Learned estimates of DFT results for materials that may not exist (not first-principles results):

ML-r2SCAN run on Al9Hf3Ti4 (space group P4/mmm), (101) slab finished: energy of fluorine adsorption with the regularized-restored SCAN (r²SCAN) functional = -2.33 eV
an ML model of the study of adsorption in HSE06+D4 (starting from r²SCAN's structures) run on Al2Rh2Ba (space group I4/mmm), (001) slab finished: CO adsorption energy (HSE06+D4) = -1.42 eV
ML-r2SCAN run on Cr3Pt5 (space group Amm2), (100) surface finished: energy of oxygen adsorption with the regularized-restored SCAN (r²SCAN) functional = -0.45 eV
ML-RPBE run on BaNi4Cu (space group P-6m2), (10-10) surface finished: RPBE adsorption energy of N = -0.47 eV
ML-RPBE run on P2O5 (space group Pmmn), (001) slab finished: RPBE adsorption energy of O = 3.57 eV
ML-r2SCAN run on InPdGd (space group P-62m), (11-21) slab finished: ΔE_ads(CO) at the r²SCAN level = -1.37 eV
ML-BEEF-vdW, on RPBE's structures run on Ru2Tb2O7 pyrochlore, (110) slab finished: BEEF-vdW oxygen adsorption energy E_ads = 0.95 eV
ML-RPBE run on LaPSe4 (space group P21/m), (10-1) slab finished: RPBE adsorption energy of H = 1.03 eV
an ML model of the study of adsorption in HSE06+D4 (starting from r²SCAN+rVV10's structures) run on CdCaO2 (space group Pnma), (210) slab finished: energy change on hydrogen adsorption using the HSE06 hybrid functional with Grimme's D4 dispersion = -0.33 eV
ML-RPBE run on NiRuH (space group Fmmm), (111) slab finished: RPBE adsorption energy of N = -0.37 eV
an ML model of the study of adsorption in HSE06 (starting from r²SCAN's structures) run on MnYbSb2 (space group P4/nmm), (001) slab finished: adsorption energy E_ads of C at the HSE06 level = 3.43 eV
an ML model of the study of adsorption in HSE06 (starting from r²SCAN's structures) run on Sr4Co5 (space group I4/m), (100) slab finished: adsorption energy E_ads of H at the HSE06 level = -0.67 eV